Learned estimates of DFT results for real and hypothetical materials (not calculations)

Pb(111) on top of Li$_{2}$SiO$_{3}$(100) by ML-r2SCAN+rVV10 with HSE06 band edges → electron barrier 3.55 eV
Tl(0001) on CaF2(111) (fluorite structure) by ML-r2SCAN+rVV10 with HSE06 band edges → electron barrier 3.21 eV
Sc(0001) on Al2O3(01−12) (corundum structure) by ML-r2SCAN+rVV10 with HSE06 band edges → electron barrier 3.03 eV
Rh(111) on top of MgTiO$_{3}$(10$\bar{1}$4) by ML-r2SCAN+rVV10 with HSE06 band edges → electron barrier 1.54 eV
Ru(0001) on top of CaTiO$_{3}$(100) by ML-r2SCAN+rVV10 with HSE06 band edges → electron barrier 0.27 eV
Sc(0001) on Ti-ended PbTiO3(100) (tetragonal perovskite structure) by ML-r2SCAN+rVV10 with HSE06 band edges → electron barrier 0.21 eV
Cu3Au(111) on Sc2Si2O7(111) (thortveitite structure) by ML-r2SCAN+rVV10 with HSE06 band edges → electron barrier 2.34 eV
Fe(110) on top of KCl(001) by ML-r2SCAN+rVV10 with HSE06 band edges → electron barrier 2.33 eV
Bi(0001) on top of NaTaO$_{3}$(010) by ML-r2SCAN+rVV10 with HSE06 band edges → electron barrier 1.12 eV
Cu(001) on top of Y$_{2}$O$_{3}$(110) by ML-r2SCAN+rVV10 with HSE06 band edges → electron barrier 2.30 eV
Mo(110) on top of Y$_{2}$Si$_{2}$O$_{7}$(110) by ML-r2SCAN+rVV10 with HSE06 band edges → electron barrier 1.94 eV
Zn(0001) on top of SrO(001) by ML-r2SCAN+rVV10 with HSE06 band edges → electron barrier 2.18 eV